Estimates for ideal, clean interfaces

crystal & theory & remark & work of separation W_sep [J m-2] \\
\hline
NbTe2(10-1)/Ta6S(10-1) & ML-r2SCAN+rVV10 & - & 1.57 \\
Rh(001) on top of Mo-terminated Mo3Si(110) (A15 type) & ML-r2SCAN+rVV10 & this method has passed no lab check, and failed one on pairs that react & 5.58 \\
FePd(001)/LaMg2(111) & ML-r2SCAN+rVV10 & - & 3.18 \\
Pt(110)/TaB2(0001) & ML-r2SCAN+rVV10 & - & 5.98 \\
AgMg(110) on top of LiYF4(112) (scheelite type) & ML-r2SCAN+rVV10 & this method failed a lab check: a work of adhesion's change between two substrates & 0.52 \\
Nb(100)/HfSi(110) & ML-r2SCAN+rVV10 & - & 3.59 \\
ZrRu(111)/MgAl2C2(0001) & ML-r2SCAN+rVV10 & this method failed a lab check: work of separation & 2.76 \\
YPt3(110)/PtGe(011) & ML-r2SCAN+rVV10 & - & 3.04 \\
Ta(111)/Li(110) & ML-r2SCAN+rVV10 & - & 2.22 \\
Re(0001)/Mo3Ge(111) & ML-r2SCAN+rVV10 & - & 4.78 \\
SrGeTeO6(0001)/SnNb2O6(001) & ML-r2SCAN+rVV10 & - & 0.63 \\
Pm-3m RuAl(100) on Pmn21 Te2SO7(010) & ML-r2SCAN+rVV10 & this method failed a lab check: work of separation & 1 \\
MgAu(110)/Ni(111) & ML-r2SCAN+rVV10 & - & 2.93 \\
Nb2GaC(0001)/B6P(0001) & ML-r2SCAN+rVV10 & this method failed a lab check: work of separation & 5.56 \\
PdSi(111)/LuN(100) & ML-r2SCAN+rVV10 & this method failed a lab check: work of separation & 1.54 \\
TaN(11-20) [P-6m2]/NbRu(110) & ML-r2SCAN+rVV10 & - & 4.4 \\